ML-r2SCAN predicts that BaAu<sub>3</sub>GaO<sub>4</sub> (P-1) has a predicted minimum direct band gap of 1.26 eV.
ML-HSE06 gives BaCaLa<sub>4</sub>O<sub>8</sub> (I-4) a predicted minimum direct band gap of 4.90 eV.
ML-HSE06 gives KSn<sub>2</sub>I<sub>4</sub>Br (P2<sub>1</sub>/c) a predicted minimum direct band gap of 2.70 eV.
ML-HSE06 predicts that KV4O10F (Cm) has a predicted minimum direct band gap of 3.23 eV.
ML-HSE06 predicts that BaBi<sub>2</sub>O<sub>4</sub> (C2/m) has a predicted minimum direct band gap of 3.86 eV.
ML-HSE06 predicts that La<sub>2</sub>Nb<sub>2</sub>O<sub>7</sub>I<sub>2</sub> (P4<sub>2</sub>/m) has a predicted minimum direct band gap of 2.09 eV.
ML-HSE06 gives Ba<sub>2</sub>Sr<sub>3</sub>SnPb<sub>6</sub>S<sub>13</sub> (Cm) a predicted minimum direct band gap of 1.99 eV.
ML-HSE06 predicts that ordered Mg₀.₅Cd₀.₅Cl₂ (R3̄m) has a predicted minimum direct band gap of 5.63 eV.
ML-HSE06 predicts that C<sub>6</sub>H<sub>6</sub>AgTi<sub>3</sub>O<sub>4</sub> (P2<sub>1</sub>/c) has a predicted minimum direct band gap of 1.76 eV.
ML-r2SCAN+U+rVV10 gives TlMoCl6 (R-3m) a predicted minimum direct band gap of 0.82 eV.
ML-GW (G0W0@r2SCAN) gives YF3 (Pnma) a predicted minimum direct band gap of 9.52 eV.
ML-r2SCAN+rVV10 gives Tl<sub>2</sub>LaScP<sub>4</sub> (P2/m) a predicted minimum direct band gap of 0.61 eV.
ML-HSE06 predicts that LiZrS<sub>2</sub>Cl (P2<sub>1</sub>/m) has a predicted minimum direct band gap of 2.40 eV.
ML-r2SCAN gives Na<sub>2</sub>RaCeF<sub>8</sub> (I-4m2) a predicted minimum direct band gap of 2.87 eV.
ML-r2SCAN predicts that K<sub>4</sub>Rb<sub>2</sub>Ti<sub>3</sub>O<sub>9</sub> (P1) has a predicted minimum direct band gap of 4.24 eV.
ML-r2SCAN+rVV10 gives Cs<sub>3</sub>K<sub>2</sub>NaI<sub>6</sub> (C2/m) a predicted minimum direct band gap of 4.35 eV.
ML-r2SCAN+rVV10 predicts that C<sub>19</sub>H<sub>15</sub>BrN<sub>2</sub>O (P-1) has a predicted minimum direct band gap of 2.75 eV.
ML-HSE06 predicts that Gd<sub>3</sub>RuO<sub>7</sub> (Cmcm) has a predicted minimum direct band gap of 2.29 eV.
ML-r2SCAN+rVV10 predicts that Si<sub>20</sub>H<sub>20</sub>Cl<sub>2</sub>CoN<sub>4</sub>O<sub>10</sub> (P-1) has a predicted minimum direct band gap of 1.55 eV.
ML-HSE06 gives La(HgO<sub>3</sub>)(OH) (P2<sub>1</sub>2<sub>1</sub>2<sub>1</sub>) a predicted minimum direct band gap of 3.38 eV.
ML-HSE06 gives Sr3La2(CO3)5F2 (C2/m) a predicted minimum direct band gap of 6.63 eV.
ML-r2SCAN+rVV10 gives Sc<sub>8</sub>I<sub>4</sub>Br<sub>15</sub>Cl<sub>5</sub> (P1) a predicted minimum direct band gap of 2.46 eV.
ML-r2SCAN+rVV10 predicts that Pb<sub>2</sub>MoO<sub>5</sub>(O<sub>2</sub>) (P2/c) has a predicted minimum direct band gap of 1.09 eV.
ML-HSE06 predicts that AgCdSiO<sub>3</sub>(OH) (P2<sub>1</sub>/c) has a predicted minimum direct band gap of 2.81 eV.
ML-r2SCAN+rVV10 gives Sr<sub>3</sub>Ag<sub>2</sub>Br<sub>8</sub> (C2/m) a predicted minimum direct band gap of 3.54 eV.
ML-r2SCAN+rVV10 predicts that Sr<sub>2</sub>InRuO<sub>6</sub> (R-3m) has a predicted minimum direct band gap of 1.33 eV.
ML-r2SCAN+U gives Zn<sub>2</sub>BaSnO<sub>4</sub> (C2/c) a predicted minimum direct band gap of 2.30 eV.
ML-r2SCANh predicts that Zr₂Ni₂AlBi (No. 122) has a predicted minimum direct band gap of 0.93 eV.
ML-HSE06+D3 predicts that NaCd<sub>2</sub>Cl<sub>5</sub> (Cmcm) has a predicted minimum direct band gap of 4.42 eV.
ML-HSE06 predicts that Gd<sub>6</sub>MoO<sub>12</sub> (R-3) has a predicted minimum direct band gap of 3.47 eV.
ML-r2SCAN+rVV10 gives Li<sub>2</sub>(NH<sub>3</sub>)<sub>4</sub>SO<sub>4</sub> (P-42<sub>1</sub>c) a predicted minimum direct band gap of 5.23 eV.
ML-HSE06 predicts that Cd4Zn4SeO7 (P1) has a predicted minimum direct band gap of 1.38 eV.